A fitted model's guesses for possibly hypothetical materials:

[ML-DFT (r2SCAN)] amorphous SiO2/HfO2 with a mixed-oxide dipole layer (75% Sn, 25% Sr) (remark: a learned potential made the glass; this method failed a lab check; the HfO2 is largely crystalline): threshold shift = -0.348 V
[ML-DFT (r2SCAN)] amorphous SiO2/HfO2 with a mixed-oxide dipole layer (75% Al, 25% Nd) (remark: a learned potential made the glass; this method failed a lab check; the HfO2 is largely crystalline): threshold shift = -0.125 V
[ML-DFT (r2SCAN)] amorphous SiO2/HfO2 with an oxide layer of 50% Al and 50% Ge (remark: a learned potential made the glass; this method failed a lab check; the HfO2 is largely crystalline): threshold shift = 0.121 V
[ML-DFT (r2SCAN)] amorphous SiO2/HfO2 with a mixed-oxide dipole layer (75% Ce, 25% Bi) (remark: a learned potential made the glass; this method failed a lab check; the HfO2 is largely crystalline): threshold shift = -0.555 V
[ML-DFT (r2SCAN)] amorphous SiO2/HfO2 with an oxide layer of 75% Ag and 25% Nd (remark: a learned potential made the glass; this method failed a lab check; the HfO2 is largely crystalline): threshold shift = -0.888 V
[ML-DFT (r2SCAN)] amorphous SiO2/HfO2 with a mixed-oxide dipole layer (75% Ho, 25% Lu) (remark: a learned potential made the glass; this method failed a lab check; the HfO2 is largely crystalline): threshold shift = -0.314 V
[ML-DFT (r2SCAN)] amorphous SiO2/HfO2 with an oxide layer of 75% Ti and 25% V (remark: a learned potential made the glass; this method failed a lab check; the HfO2 is largely crystalline): threshold shift = -0.172 V
[ML-DFT (r2SCAN)] amorphous SiO2/HfO2 gate stack with 3.6×10¹⁴ cations/cm² in its 50% Pa–50% Ta oxide dipole layer (remark: a learned potential made the glass; this method failed a lab check; the HfO2 is largely crystalline): threshold shift = -0.208 V
[ML-DFT (r2SCAN)] amorphous SiO2/HfO2 with a mixed-oxide dipole layer (75% La, 25% Ag) (remark: a learned potential made the glass; this method failed a lab check; the HfO2 is largely crystalline): threshold shift = -0.815 V
[ML-DFT (r2SCAN)] amorphous SiO2/HfO2 gate stack with 3.6×10¹⁴ cations/cm² in its 50% Ba–50% Rb oxide dipole layer (remark: a learned potential made the glass; this method failed a lab check; the HfO2 is largely crystalline): threshold shift = -1.798 V
[ML-DFT (r2SCAN)] amorphous SiO2/HfO2 with a mixed-oxide dipole layer (75% La, 25% Ca) (remark: a learned potential made the glass; this method failed a lab check; the HfO2 is largely crystalline): threshold shift = -0.736 V
[ML-DFT (r2SCAN)] amorphous SiO2/HfO2 with a mixed-oxide dipole layer (50% Sr, 50% W) (remark: a learned potential made the glass; this method failed a lab check; the HfO2 is largely crystalline): threshold shift = -0.662 V
[ML-DFT (r2SCAN)] amorphous SiO2/HfO2 with a mixed-oxide dipole layer (75% Po, 25% Gd) (remark: a learned potential made the glass; this method failed a lab check; the HfO2 is largely crystalline): threshold shift = -0.795 V
[ML-DFT (r2SCAN)] amorphous SiO2/HfO2 with an oxide layer of 50% Ca and 50% Bi (remark: a learned potential made the glass; this method failed a lab check; the HfO2 is largely crystalline): threshold shift = -0.858 V
[ML-DFT (r2SCAN)] amorphous SiO2/HfO2 with a mixed-oxide dipole layer (75% P, 25% In) (remark: a learned potential made the glass; this method failed a lab check; the HfO2 is largely crystalline): threshold shift = -0.386 V
[ML-DFT (r2SCAN)] amorphous SiO2/HfO2 with an oxide layer of 50% Ce and 50% Y (remark: a learned potential made the glass; this method failed a lab check; the HfO2 is largely crystalline): threshold shift = -0.450 V
[ML-DFT (r2SCAN)] amorphous SiO2/HfO2 with a mixed-oxide dipole layer (75% Tb, 25% Pr) (remark: a learned potential made the glass; this method failed a lab check; the HfO2 is largely crystalline): threshold shift = -0.470 V
[ML-DFT (r2SCAN)] amorphous SiO2/HfO2 gate stack with 3.6×10¹⁴ cations/cm² in its 50% Ta–50% Sn oxide dipole layer (remark: a learned potential made the glass; this method failed a lab check; the HfO2 is largely crystalline): threshold shift = -0.164 V
[ML-DFT (r2SCAN)] amorphous SiO2/HfO2 with a mixed-oxide dipole layer (75% Y, 25% Mg) (remark: a learned potential made the glass; this method failed a lab check; the HfO2 is largely crystalline): threshold shift = -0.390 V
[ML-DFT (r2SCAN)] amorphous SiO2/HfO2 with a mixed-oxide dipole layer (75% Th, 25% Y) (remark: a learned potential made the glass; this method failed a lab check; the HfO2 is largely crystalline): threshold shift = -0.381 V
[ML-DFT (r2SCAN)] amorphous SiO2/HfO2 with a mixed-oxide dipole layer (75% Ra, 25% Pm) (remark: a learned potential made the glass; this method failed a lab check; the HfO2 is largely crystalline): threshold shift = -0.990 V
[ML-DFT (r2SCAN)] amorphous SiO2/HfO2 with a mixed-oxide dipole layer (75% Al, 25% V) (remark: a learned potential made the glass; this method failed a lab check; the HfO2 is largely crystalline): threshold shift = 0.123 V
[ML-DFT (r2SCAN)] a-SiO2/a-HfO2 (V oxide layer) (remark: a learned potential made the glass; this method failed a lab check; the HfO2 is largely crystalline): threshold shift = -0.233 V
[ML-DFT (r2SCAN)] amorphous SiO2/HfO2 with a mixed-oxide dipole layer (75% Ba, 25% Nd) (remark: a learned potential made the glass; this method failed a lab check; the HfO2 is largely crystalline): threshold shift = -1.200 V